{"compound": "Cs2NaAs", "space_group": "Cmcm", "method": "ML-r²SCAN+rVV10", "E_f [eV per atom]": -0.49}
{"compound": "AgCdNaSiTe4", "space_group": "I-4", "system": "(101)-oriented surface", "method": "ML-r²SCAN+rVV10", "ionisation energy [eV]": 4.90}
{"compound": "Mn2PdRuF11", "space_group": "R3c", "method": "ML-r²SCAN+U", "electron effective mass [m_0]": 11.8}
{"compound": "cubic YNi2(111)/cubic Cu(111) interface, fit 3", "method": "ML-r²SCAN+rVV10", "remark": "this method failed a lab check", "ideal work of separation [J/m^2]": 3.13}